Estimates for ideal, clean interfaces

Ir(111)/fluorite-structured ThO2(111) by ML-predicted r2SCAN+rVV10 (remark: this method failed a lab check: a work of adhesion's change between two substrates) => work of separation (WoS) 1.31 J/m²
Au(111)/C-ended antiperovskite-structured Ti3AlC(111) by ML-predicted r2SCAN+rVV10 (remark: this method has passed no lab check, and failed one on pairs that react) => work of separation (WoS) 2.55 J/m²
tetragonal TaO2(100) on an orthorhombic TiGe2(001) substrate by ML-predicted r2SCAN+rVV10 => work of interfacial separation 1.67 J/m²
Pnnm Pd2B(010) on Pmmn Cu3Sn(100) by ML-predicted r2SCAN+rVV10 => work of interfacial separation 2.36 J/m²
Pm-3m Cu3Au(100) on R-3c LaAlO3(11-20) by ML-predicted r2SCAN+rVV10 (remark: this method failed a lab check: work of separation) => work of interfacial separation 1.25 J/m²
orthorhombic Sr2Sn(001) on a perovskite CaSnO3(010) substrate by ML-predicted r2SCAN+rVV10 => work of interfacial separation 1.93 J/m²
MAX-phase Ti2AlN(0001) on a cubic CdSe(111)A substrate by ML-predicted r2SCAN+rVV10 (remark: this method failed a lab check: work of separation) => work of interfacial separation 2.73 J/m²
Pm-3m Ti3AlN(110) on Fm-3m NdTe(100) by ML-predicted r2SCAN+rVV10 => work of interfacial separation 2.2 J/m²
Nb(110)/Sc-ended aluminium diboride-structured ScB2(11−21) by ML-predicted r2SCAN+rVV10 (remark: this method has passed no lab check, and failed one on pairs that react) => work of separation (WoS) 2.72 J/m²
cubic LaMg(100) on a fcc Pb(100) substrate by ML-predicted r2SCAN+rVV10 => work of interfacial separation 1.71 J/m²
cubic BP(110) on an orthorhombic RuSb2(010) substrate by ML-predicted r2SCAN+rVV10 => work of interfacial separation 1.48 J/m²
WC-type MoP(10-10) on an orthorhombic Nb3B4(001) substrate by ML-predicted r2SCAN+rVV10 => work of interfacial separation 5.05 J/m²